Surrogate-model predictions

| formula | space group | system | functional | migration barrier [eV] |
|---|---|---|---|---|
| carbon | Fd-3m | interstitial Lu (Lu_i) diffusion, diamond-cubic, triply positive | surrogate r2SCAN meta-GGA | 2.86 |